a-SiO2/(Eu,Ti)Ox/a-HfO2 (Eu:Ti = 50:50 in the interlayer) was studied in ML-r2SCAN meta-GGA (remark: a learned potential made the glass; this method failed a lab check; the HfO2 is largely crystalline), where its ΔVth equals -0.224 V.